Machine-learning estimates, not calculations

surrogate HSE06 predicts that the Be-on-Hf substitution directly beside the Hf vacancy in monoclinic HfO2 has a binding energy (positive if they attract) (Be_Hf(-1) + v_Hf(0) → Be_Hf–v_Hf(-1)) of 1.45 eV. surrogate HSE predicts that vanadium migration by the interstitial mechanism in Si (Fd-3m) (diamond-cubic, charge +1) has a migration barrier of 1.16 eV. estimated HSE06 gives O on the N site beside O on the N site in wurtzite AlN (P63mc) a binding energy for all-neutral constituents of 1.51 eV. ML-estimated HSE06 predicts that a cobalt atom at an interstitial site beside sulfur on the oxygen site in θ-Al2O3 (C2/m) (remark: shallow levels aren't counted) has a 0/-1 level relative to the VBM of 5.96 eV.